These calculated values have been blurred a little, so none is exact

Compound & Symmetry & System & Functional & Remark & Result \\
\hline
4H-silicon carbide & - & pair made of P incorporated on the C sublattice and S incorporated on the C sublattice & approximate HSE06 hybrid DFT & - & binding energy (positive if they attract) (between neutral defects) 0.1 eV \\
gallium(III) nitride (GaN) & - & pair made of Ca incorporated on the Ga sublattice and Sc incorporated on the Ga sublattice & approximate HSE06 hybrid DFT & - & binding energy (positive if they attract) (Ca_Ga(0) + Sc_Ga(0) → Ca_Ga–Sc_Ga(0)) 0.02 eV \\
baddeleyite-type hafnia & - & pair made of N incorporated on the O sublattice and Y incorporated on the Hf sublattice & approximate HSE06 hybrid DFT & the host may rearrange around N_O–Y_Hf(+5); N_O–Y_Hf(+5) may not be converged; N_O(+5) may not be converged & binding energy (positive if they attract) (N_O(+5) + Y_Hf(0) → N_O–Y_Hf(+5)) 1.73 eV \\
alpha-quartz silicon dioxide & P3221 & pair made of Al incorporated on the Si sublattice and a Cu interstitial & approximate HSE06 hybrid DFT & - & transition level above valence band (+1/0) 2.9 eV \\
fluorite calcium fluoride & - & pair made of Na incorporated on the Ca sublattice and a F self-interstitial & approximate HSE06 hybrid DFT & - & transition level above valence band (0/-1) 1.79 eV \\
aluminum nitride (AlN) & - & pair made of O incorporated on the N sublattice and Zr incorporated on the Al sublattice & approximate HSE06 hybrid DFT & - & binding energy (positive if they attract) (O_N(+1) + Zr_Al(+1) → O_N–Zr_Al(+2)) -0.85 eV \\
β-silicon nitride & P63/m & Li(i) diffusion, charge state +1 & approximate r2SCAN meta-GGA & - & migration barrier (along [0 0 1]) 0.05 eV \\
beta-Ga2O3 & C2/m & Be on Ga's site next to a vacancy of Ga & approximate HSE06 hybrid DFT & Be_Ga–v_Ga(-4) may not be converged; Be_Ga–v_Ga can rearrange into a lower defect; v_Ga can rearrange into a lower defect & binding energy (positive if they attract) (Be_Ga(-1) + v_Ga(-3) → Be_Ga–v_Ga(-4)) -0.94 eV \\
gallium(III) arsenide (GaAs) & - & pair made of Be incorporated on the Ga sublattice and In incorporated on the Ga sublattice & approximate HSE06 hybrid DFT & - & binding energy (positive if they attract) (Be_Ga(-1) + In_Ga(0) → Be_Ga–In_Ga(-1)) 0.26 eV \\
InGaZnO4 & P2/m & W on In's site next to a vacancy of Ga, an ordered alloy & approximate HSE06 hybrid DFT & W_In–v_Ga(0) can rearrange into a lower defect; W_In–v_Ga can rearrange into a lower defect & transition level above valence band (+1/0) 0.85 eV \\
cadmium telluride (CdTe) & - & pair made of Ga incorporated on the Cd sublattice and a vacant Cd site & approximate HSE06 hybrid DFT & - & transition level above valence band (+1/-1) 0.4 eV \\
θ-aluminum oxide & C2/m & Zr(i) diffusion, charge state +4 & approximate HSE06 hybrid DFT & r2SCAN's barrier changed by +0.51 eV from the smaller supercell to the larger, so it may not be converged in the cell's size; In r2SCAN a form with the displaced host atom further from the guest, or the host further rearranged, lies up to 0.3 eV below the lowest compact form & migration barrier (along [0 1 0]) 2.25 eV \\